Rough figures, taken from calculations and perturbed at random.

Our approximate r2SCAN estimate of the segregation energy at the deepest site for silicon in rhodium at 700 K is -0.7 eV.
Approximate r2SCAN | carbon in nickel at 650 K | segregation energy at the deepest site | -1.0 eV
Evaluating the segregation energy at the deepest site for Cu solute in hcp Co at 600 K with approximate r2SCAN gives about -0.03 eV.
When Na in Ti at 800 K is treated with approximate r2SCAN, the segregation energy at the deepest site is 0.0 eV.
Modelling titanium in rhodium at 400 K with approximate r2SCAN, one finds that the segregation energy at the deepest site is about -0.49 eV.
Applied to boron in cobalt at 700 K, approximate r2SCAN gives the segregation energy at the deepest site as -2.04 eV.
Approximate r2SCAN puts the segregation energy at the deepest site for platinum in palladium at 500 K at -0.14 eV.
The segregation energy at the deepest site that approximate r2SCAN assigns to Sn in Rh at 400 K is -0.6 eV.
At the approximate r2SCAN level, the segregation energy at the deepest site for gallium in cobalt at 750 K is about -0.34 eV.
For sodium in gold at 400 K, approximate r2SCAN gives the segregation energy at the deepest site as -0.04 eV.
The approximate r2SCAN functional places the segregation energy at the deepest site for bromine in silver at 650 K at about -0.50 eV.
Density functional theory with approximate r2SCAN puts the segregation energy at the deepest site for manganese in platinum at 700 K at -0.06 eV.
In the case of tungsten in cobalt at 800 K, the segregation energy at the deepest site from approximate r2SCAN is -0.46 eV.
At the approximate r2SCAN level, the segregation energy at the deepest site for S in Ir at 650 K is about -2.15 eV.
Modelling indium in palladium at 550 K with approximate r2SCAN, one finds that the segregation energy at the deepest site is -0.03 eV.
The predicted segregation energy at the deepest site for H solute in hcp Co at 550 K, using approximate r2SCAN, is about 0.15 eV.
